crystal; space group; method; WF [eV]
MoCo₂Ru (0 0 1) surface; P4/mmm; ML-r2SCAN; 4.50